Learned estimates of DFT results (not simulated directly)

We ran ML-DFT-r2SCAN on a-Se0.4Zr0.35Si0.25 (remark: a learned potential made the glass) and found that its static relative permittivity is 18.7.

We ran ML-DFT-r2SCAN on a-Al0.64Ca0.23B0.13O1.38 (remark: a learned potential made the glass) and found that its static relative permittivity is 8.6.

We ran ML-DFT-r2SCAN on a-B0.47K0.19La0.18Si0.16O1.39 (remark: a learned potential made the glass) and found that its static relative permittivity is 8.2.

When amorphous Ta49Fe25Zr26 oxynitride with 50% N is calculated with ML-DFT-r2SCAN (remark: a learned potential made the glass), the static relative permittivity is 25.6.